ML-HSE06 on a learned potential's paths gives Snᵢ diffusion in SnSi₂N₂ [Cmc2₁] (ion charge: 2, path: the easiest) a migration energy barrier of 0.60 eV.

ML-r²SCAN predicts that SiO₂/HfO₂ (amorphous, oxide dipole layer with Lu/Sr = 75/25) (remark: a learned potential made the glass; this method failed a lab check; the HfO2 is largely crystalline) has a change in threshold voltage of -0.497 V.